Rough figures, taken from calculations and perturbed at random.

If approximate r2SCAN (VASP, relaxed) is used for the Ga_Si defect coordinated to 2 Ge and 2 Si at site 1 in plane 4 of Si0.5Ge0.5/a-Ti0.50(Si,Ge)0.50 junction sample 1, the resulting segregation energy relative to the bulk is about -0.38 eV.
The approximate HSE06 with spin–orbit coupling prediction for the segregation energy relative to the bulk of the amorphous Ti0.50(Si,Ge)0.50 contact to Si0.5Ge0.5 with In replacing Ge in the film (wide sample 4, site 15, neighbouring atoms 5 Ti, 2 Ge and 2 Si) is -0.63 eV.
For As for Ge in the film (site 1, with 1 Ti and 4 Ge as neighbours) at a contact of amorphous Ti0.33(Si,Ge)0.67 on Si0.5Ge0.5, sample 2, we find the approximate r2SCAN (VASP, relaxed) segregation energy relative to the bulk to be about -1.08 eV.
What does approximate HSE06 with spin–orbit coupling give for the segregation energy relative to the bulk of a-Co0.50Si0.50/Si interface model 2 with P_Si in plane 4 (site 3, 4 Si in the first shell)? -0.7 eV.
The approximate r2SCAN (VASP, unrelaxed) value of the segregation energy relative to the bulk for the phosphorus dopant replacing germanium at site 2 of atomic plane 3 (coordinated by 3 Ge and 1 Si) at the interface between Si0.5Ge0.5 and amorphous Ni0.50(Si,Ge)0.50, sample 3 is about -0.7 eV.
Using approximate r2SCAN (VASP, relaxed), we find that the segregation energy relative to the bulk for P at film void site 1 (neighbors Ti ×4, Ge ×2, Si ×1) in a-Ti0.62(Si,Ge)0.38/Si0.5Ge0.5 contact stack sample #4 is about -1.17 eV.
The table lists the approximate HSE06 with spin–orbit coupling segregation energy relative to the bulk for wide sample 3 of the contact of amorphous Ti0.50(Si,Ge)0.50 on Si0.5Ge0.5 with Ge replaced by S at plane 5, site 6 (1 Ge and 3 Si neighbours) as -1.2 eV.
For As for Si in plane 3 (site 1, with 2 Ge and 2 Si as neighbours) at a contact of amorphous Ti0.50(Si,Ge)0.50 on Si0.5Ge0.5, sample 9, the approximate r2SCAN (VASP, relaxed) segregation energy relative to the bulk is -0.45 eV.
This section concerns wide sample 7 of the contact of amorphous Ti0.50(Si,Ge)0.50 on Si0.5Ge0.5 with Ge replaced by Ga at plane 3, site 5 (2 Ge and 2 Si neighbours), whose segregation energy relative to the bulk in approximate r2SCAN (VASP, relaxed, k points: 3) is -0.01 eV.
The approximate r2SCAN (VASP, relaxed, datasets: semicore) data give the segregation energy relative to the bulk for the Ga-doped a-Ti0.50Ge0.50/Ge contact (sample 1, dopant on Ge site 7 in the film, coordination 7 Ti + 1 Ge) as 0.2 eV.
This section concerns a-Ti0.62Si0.38/Si interface model 2 with Sb_Si in plane 3 (site 2, 4 Si in the first shell), whose segregation energy relative to the bulk in approximate r2SCAN (VASP, relaxed, force limit: 0.01) is -0.7 eV.
If you need the segregation energy relative to the bulk for the Ga dopant occupying Si site 3 in plane 1 of an amorphous Ti0.50Si0.50 contact to Si (4 Ti and 2 Si nearest neighbors, sample 6), approximate HSE06 with spin–orbit coupling gives about -1.15 eV.
Modelling the aluminum dopant replacing germanium at site 3 of atomic plane 4 (coordinated by 3 Ge and 1 Si) at the interface between Si0.5Ge0.5 and amorphous Ti0.50(Si,Ge)0.50, sample 3 with approximate r2SCAN (VASP, relaxed), one finds that the segregation energy relative to the bulk is -0.20 eV.
The approximate HSE06 with spin–orbit coupling prediction for the segregation energy relative to the bulk of a-Ti0.50Si0.50/Si interface model 10 with In_Si in plane 5 (site 1, 4 Si in the first shell) is -0.64 eV.
